Estimates for ideal, clean interfaces

When molybdenum disilicide (001) on zirconium disilicide (010) is calculated with ML-predicted r2SCAN+rVV10, the work of separation is 3.45 J/m². We ran ML-predicted r2SCAN+rVV10 on P63/mmc TiSe(10-10) on Pm-3n V3Sn(110) and found that its work of separation is 3.51 J/m². We ran ML-predicted r2SCAN+rVV10 on Fd-3m LaPt2(111) on Pm-3m TiRu(111) and found that its work of separation is 3.47 J/m². When niobium carbide (100) on AuSn4(110) is calculated with ML-predicted r2SCAN+rVV10, the work of separation is 0.98 J/m². We ran ML-predicted r2SCAN+rVV10 on P4/nmm HfSiS(001) on P42/n Zr3Si(100) and found that its work of separation is 1.81 J/m². When dicobalt boride (110) on Hf3Si2(110) is calculated with ML-predicted r2SCAN+rVV10, the work of separation is 4.91 J/m². We ran ML-predicted r2SCAN+rVV10 on tin(100) on a Mo-ended trimolybdenum silicide (001) (A15 type) substrate (remark: this method has passed no lab check, and failed one on pairs that react) and found that its work of separation is 2.62 J/m². We ran ML-predicted r2SCAN+rVV10 on cubic copper(I) iodide (111)B on aluminum antimonide (111)A and found that its work of separation is 0.88 J/m².